Rough figures, taken from calculations and perturbed at random.

Within approximate r2SCAN+rVV10 with HSE06 band edges, the conduction offset (film less substrate) for a film of CaGa4O7(20-1) [C2/c] on BaMg2P2(0001) [P-3m1] comes to about -0.67 eV.
Method: approximate r2SCAN+rVV10 with HSE06 band edges; property: conduction offset (film less substrate); structure: a film of manganese selenide (100) [Fm-3m] on cadmium diphosphide (100) [Pna21]; value: about 0.37 eV.
At the approximate r2SCAN+rVV10 with HSE06 band edges level, the conduction offset (film less substrate) for a film of germanium monosulfide (001) [Pnma] on barium stannate (110) [Pm-3m] is about 0.78 eV.
For a film of barium disilicate (100) [Pnma] on magnesium fluoride (100) [P42/mnm], the approximate r2SCAN+rVV10 with HSE06 band edges conduction offset (film less substrate) is about 1.7 eV.
Going by approximate r2SCAN+rVV10 with HSE06 band edges, the conduction offset (film less substrate) for a film of Cu2ZnGeTe4(001) [I-4] on magnesium oxide (100) [Fm-3m] should be -4.23 eV.
At the approximate r2SCAN+rVV10 with HSE06 band edges level, the conduction offset (film less substrate) for a film of calcium cyanamide (01-12) [R-3m] on cadmium telluride (110) [F-43m] is about 3.06 eV.
For the conduction offset (film less substrate) for a film of CdZnTe2(100) [P-4m2] [zincblende (110)] on antimony telluride (0001) [R-3m], the approximate r2SCAN+rVV10 with HSE06 band edges value is about 1.7 eV.
Based on approximate r2SCAN+rVV10 with HSE06 band edges, the conduction offset (film less substrate) for a film of titanium disulfide (0001) [P-3m1] on manganese phosphorus trisulfide (001) [C2/m] is estimated at -2.00 eV.
